Rough figures, taken from calculations and perturbed at random.

We report the approximate r²SCAN+rVV10 unrelaxed W<sub>sep</sub> for IrTe<sub>2</sub>/1L Bi<sub>2</sub>Te<sub>3</sub> as 0.02 J/m^2.
Approximate r²SCAN | Mo migration by the vacancy mechanism in Al (Fm-3m, fcc, on Al's site, paired with a vacancy of Al) | diffusional activation energy | about 2.50 eV
The approximate r²SCAN data give the (0/+1) donor level above the valence band for a pair made of a substitutional In impurity at the Ga site and a substitutional Fe impurity at the Ga site in beta-gallium oxide (C2/m, monoclinic) as 0.38 eV.
For the solute energy within In<sub>0.5</sub>Al<sub>0.5</sub>As referenced to that within InP for tin sitting on aluminum or indium sites where the In<sub>0.5</sub>Al<sub>0.5</sub>As layer meets the underlying InP(001) (at a coverage of 1.43 × 10¹⁴ atoms cm⁻²), the approximate HSE value is about 0.0 eV.
With the approximate HSE functional, the E<sub>m</sub> in the (0 0 1) plane for Si diffusing interstitially in tungsten diselenide (P6<sub>3</sub>/mmc, hexagonal, bulk 2H, q=+2) works out to 1.48 eV.
Question: For a substitutional Ga impurity at the Al site in α-alumina (R-3c, rhombohedral) (remark: some electrons of Ga_Al(-2) may be the host's own), what is the (-2/0) transition level above the valence band in approximate r²SCAN? Answer: 6.82 eV.
For the segregation energy E<sub>seg</sub> from the bulk of Sb for Ge in plane 2 (site 4, with 4 Ge as neighbours) at a contact of amorphous Ti0.50(Si,Ge)0.50 on Si0.5Ge0.5, sample 15, approximate r²SCAN (VASP, relaxed, spin orbit: False) yields about -1.0 eV.
The entry for manganese sitting on aluminum or gallium sites where the Al<sub>0.25</sub>Ga<sub>0.75</sub>As layer meets the underlying GaAs(001) (at a coverage of 1.56 × 10¹⁴ atoms cm⁻²) records the approximate HSE solute energy within Al<sub>0.25</sub>Ga<sub>0.75</sub>As referenced to that within GaAs as 0.1 eV.
